Estimates, from a fitted model

Columns: ML-estimated band gap [eV]; ML-estimated nanoindentation hardness [gigapascals]; ML-estimated room-temperature thermal conductivity [W/(m K)]
Ru3P2N9 = 1.49 21.6 31.7
Cr0.99Bi0.01O3 = 1.26 2.75 4.56
RbPrPd2O4 = 1.32 6.0 2.91
Rb4CdGe2Se6 = 2.35 1.40 0.54
SrS3 = 2.48 2.34 1.80
SmAgSeS = 1.92 1.59 0.84
La0.3Nd0.7P5 = 0.72 4.96 2.37
Sb2Te2.32S0.68 = 0.42 0.68 0.90